Estimates for ideal, clean interfaces

| Formula | Method | Work of separation per unit area [J m-2] |
|---|---|---|
| film of SiC(110) [F-43m] on Ba$_2$TiO$_4$(10-1) | surrogate r2SCAN+rVV10 | 2 |
| Pnma PrScO3(101) on Fd-3m ZnCr2O4(100) | surrogate r2SCAN+rVV10 | 2.75 |